Properties predicted by machine learning for possibly hypothetical materials (not calculations)

According to ML-r²SCAN, RhNi2Zn in I4/mmm has a resistivity times mean free path along worst axis of 12.3 ×10⁻¹⁶ Ω m². At the ML-r²SCAN level, Hf6PdAl2 in P-62m shows a resistivity times mean free path along worst axis of 42.6 ×10⁻¹⁶ Ω m². At the ML-r²SCAN level, ZrCr3Ge2 in P63/mmc, hexagonal shows a resistivity times mean free path along worst axis of 46.2 ×10⁻¹⁶ Ω m². According to ML-r²SCAN, Ti5Ru4Ni in P42/mcm, tetragonal has a resistivity times mean free path along worst axis of 31.0 ×10⁻¹⁶ Ω m². At the ML-r²SCAN level, Pd8Bi2S in C2/m shows a resistivity times mean free path along worst axis of 29.0 ×10⁻¹⁶ Ω m². According to ML-r²SCAN, SbHfZnGa2 in I4/mmm, tetragonal has a resistivity times mean free path along worst axis of 26.0 ×10⁻¹⁶ Ω m². According to ML-r²SCAN, AuPtSb4 in P21/c, monoclinic has a resistivity times mean free path along worst axis of 20.7 ×10⁻¹⁶ Ω m². According to ML-r2SCAN+rVV10, B3CrSe8 in R-3m, rhombohedral has a resistivity times mean free path along worst axis of 193 ×10⁻¹⁶ Ω m². At the ML-r²SCAN level, CaFe3MoCO2 in P4mm, tetragonal shows a resistivity times mean free path along worst axis of 233 ×10⁻¹⁶ Ω m². According to ML-r²SCAN, NaVSe2 in R-3m, rhombohedral has a resistivity times mean free path along worst axis of 415 ×10⁻¹⁶ Ω m². According to ML-r2SCAN+rVV10, Ti5ZnSb2 in I4/mcm, tetragonal has a resistivity times mean free path along worst axis of 36.1 ×10⁻¹⁶ Ω m². At the ML-r²SCAN level, Y8AlInAg2 in P4/mmm, tetragonal shows a resistivity times mean free path along worst axis of 61 ×10⁻¹⁶ Ω m². According to ML-r²SCAN, YbCuIn in P-62m, hexagonal has a resistivity times mean free path along worst axis of 18.1 ×10⁻¹⁶ Ω m². At the ML-r²SCAN level, Ga2AuZn4 in P-1, triclinic shows a resistivity times mean free path along worst axis of 15.2 ×10⁻¹⁶ Ω m². At the ML-r²SCAN level, Ag7Zn4P in C2/m, monoclinic shows a resistivity times mean free path along worst axis of 18.2 ×10⁻¹⁶ Ω m². According to ML-r²SCAN, Sc16TlAs3P3S8 in R3m, rhombohedral has a resistivity times mean free path along worst axis of 49.9 ×10⁻¹⁶ Ω m². According to ML-r²SCAN, LaY3Pt2Au2 in P2/c, monoclinic has a resistivity times mean free path along worst axis of 27.6 ×10⁻¹⁶ Ω m². At the ML-r²SCAN level, TiNiCa in Pnma, orthorhombic shows a resistivity times mean free path along worst axis of 48.5 ×10⁻¹⁶ Ω m². According to ML-r²SCAN, Mg4CuHo3 in P4/mmm has a resistivity times mean free path along worst axis of 22.5 ×10⁻¹⁶ Ω m². According to ML-r²SCAN, PdIn2Sc in P21/m, monoclinic has a resistivity times mean free path along worst axis of 29.6 ×10⁻¹⁶ Ω m². At the ML-r²SCAN level, Ba2Au3Al4Ge in P-4m2, tetragonal shows a resistivity times mean free path along worst axis of 48.0 ×10⁻¹⁶ Ω m². At the ML-r²SCAN level, MnNi2Ca in P4/mmm, tetragonal shows a resistivity times mean free path along worst axis of 21.1 ×10⁻¹⁶ Ω m². According to ML-r²SCAN, Ba5Sr14Ge7Pd8N8 in C2, monoclinic has a resistivity times mean free path along worst axis of 338 ×10⁻¹⁶ Ω m². At the ML-r²SCAN level, SeIr2In5 in Immm, orthorhombic shows a resistivity times mean free path along worst axis of 30.5 ×10⁻¹⁶ Ω m².